Estimated by a model fitted to DFT

ML-estimated HSE06 run on GaAs (gallium monoarsenide), As-vacancy pair (As_Ga–V_As) finished: complex binding energy ((As_Ga–V_As)^{-} from As_Ga^{0} + V_As^{-}, isolated defects minus complex) = 1.39 eV